Estimated by a model fitted to DFT

Crystal  Method  Work of separation [J m-2]
Mo$_5$Si$_3$(101) deposited on Ta$_2$GaC(0001)  surrogate r2SCAN+rVV10  4.9